Estimates for ideal, clean interfaces

Compound	Method	Remark	Work of separation [J m-2]
RhTe (10-10) (P6₃/mmc) grown on Mg₃Sb₂ (0001) (P-3m1)	ML-r²SCAN+rVV10	this method failed a lab check: work of separation	0.78
TiIr₃ (100) (Pm-3m) grown on Al (100) (Fm-3m)	ML-r²SCAN+rVV10	-	6.61
I4/mmm TiAl3(101) on P4/mmm TiAl(101)	ML-r²SCAN+rVV10	-	3.24
Nb₃Te (110) (Pm-3n) grown on Ba₃GeO (010) (Pnma)	ML-r²SCAN+rVV10	this method failed a lab check: work of separation	1.59
LaSe (100) (Fm-3m) grown on V₂B₃ (010) (Cmcm)	ML-r²SCAN+rVV10	-	2.04
I4/m Nb21S8(100) on R-3m CdCl2(0001)	ML-r²SCAN+rVV10	this method failed a lab check: work of separation	0.51
Ca₂ZnN₂ (110) (I4/mmm) grown on CaCrO₄ (100) (I4₁/amd)	ML-r²SCAN+rVV10	-	0.62
Ta₂O₅ (100) (C2/c) grown on Ca₃BN₃ (110) (P4/mmm)	ML-r²SCAN+rVV10	-	1.56